- MgHf$_2$Ga$_9$ [P4/mmm]: ML-DFT-r2SCAN predicted energy band gap 0.00 eV
- CsHgAsS$_4$ [P$\bar{1}$]: ML-DFT-r2SCAN predicted energy band gap 2.15 eV
- Ba2YCoO5 [P21/c]: ML-r2SCAN+U predicted energy band gap 1.87 eV
- CaNb2F11 [P-3m1]: ML-DFT-r2SCAN predicted energy band gap 0.00 eV